Surrogate-model predictions

4H-SiC (P6_3mc, No. 186), Fe replacing Si next to the Li interstitial (Fe_Si–Li_i) by ML-estimated DFT-HSE06 → binding energy (positive if they attract) (between neutral defects) 3.03 eV